Values estimated by a neural network for real and hypothetical materials

- GaAu2SrSi (P4/nmm): ML-DFT (r2SCAN) stiffness matrix element C44 42.2 GPa
- LaGdTeC (R-3m): ML-DFT (r2SCAN) stiffness matrix element C44 47.0 GPa
- Ag5ZrAs (P4/mmm): ML-DFT (r2SCAN) stiffness matrix element C44 39.1 GPa
- ZnNiFe2N (I4mm): ML-DFT (r2SCAN) stiffness matrix element C44 66.7 GPa
- HgRb6Se4 (P63mc): ML-r2SCAN+rVV10 stiffness matrix element C44 10.3 GPa
- Cr3KTe3 (P63/m): ML-DFT (r2SCAN) stiffness matrix element C44 14.6 GPa
- BiYO3 (Pnma): ML-DFT (r2SCAN) stiffness matrix element C44 60.8 GPa
- Au2AgN4 (R-3m): ML-DFT (r2SCAN) stiffness matrix element C44 10.4 GPa